Predictions of a model fitted to DFT for known or invented materials:

We ran ML-HSE06 on Na3BTe3 in C2/c and found that its estimated VBM–CBM gap is 2.17 eV.
When Ba2Pd3O8 in P4212 is calculated with ML-DD-r2SCANH with spin-orbit coupling, the estimated VBM–CBM gap is 2.77 eV.
We ran ML-DD-r2SCANH with spin-orbit coupling on Mn7BaTi8O24 in Pm-3m, no. 221 and found that its estimated VBM–CBM gap is 2.73 eV.
When Sc3Cd2Ga2SbO12 in Cm, no. 8 is calculated with ML-DD-r2SCANH with spin-orbit coupling, the estimated VBM–CBM gap is 4.91 eV.
We ran ML-HSE06 on LaAlCl6 in C2/c, no. 15 and found that its estimated VBM–CBM gap is 5.81 eV.
We ran ML-HSE06 on Rb2SrO2 in Ibam, no. 72 and found that its estimated VBM–CBM gap is 2.91 eV.
We ran ML-HSE06 on CaGeAs2O6 in R-3, no. 148 and found that its estimated VBM–CBM gap is 4.98 eV.
We ran ML-HSE06 on PtZrSnSe3 in I-42m, no. 121 and found that its estimated VBM–CBM gap is 0.44 eV.